crystal	space group	functional	electrical resistivity times electron mean free path (ρ·λ) for transport along the best axis [×10⁻¹⁶ Ω m²]
CuNi₉Sn₂	P4/mmm	ML-r2SCAN	13.5
Ti₅Si₂Sb	I4/mcm	ML-r2SCAN	15.4
Ag5MgSe4	Immm	ML-r2SCAN	19.4
PdFeCo₂	P4/mmm	ML-r2SCAN	7.8
Ir3NIn4	R-3m	ML-r2SCAN	15.5
Ni₃CoSi₂	Ibam	ML-r2SCAN	12.3
Sc₄Ni₇Sb₁₈Pt₆	R3̄m	ML-r2SCAN	22.9
Y₃Se₂	P3̄m1	ML-r²SCAN+rVV10	23.4
SnMn₂MgC	P4/mmm	ML-r2SCAN	22.8
Ti₂ScAg₂Se₆	P3̄1m	ML-r2SCAN	42.3
In₂Hf₅Ge	I4/mmm	ML-r2SCAN	14.1
Ca2Au4Mg2Ga	C2/m	ML-r2SCAN	13.2
RhMnZrHf	P4mm	ML-r2SCAN	25.9
AuFe₂W	P4/mmm	ML-r2SCAN	12.2
Ni₁₀GaAl₂Mg₁₂	Pmn2₁	ML-r2SCAN	12.0
Al₆Sn₂Cu	Immm	ML-r2SCAN	11.3
Hf₆Te₃₅Ru	P3̄m1	ML-r²SCAN+rVV10	60.1
Al12IrMn3	P4/mmm	ML-r2SCAN	16.7
Sn₅Cu₄SrBa	P1	ML-r2SCAN	18.9
Ni₇Zn₇TiTa	Pm	ML-r2SCAN	12.0
Hf6Zr7Co2Ir5Rh3	P3m1	ML-r2SCAN	18.9
AlZn₃Hf₄	Pmm2	ML-r2SCAN	7.5
Hf₄S	P2/c	ML-r2SCAN	20.2
ZrMg₅	P1̄	ML-r2SCAN	15.0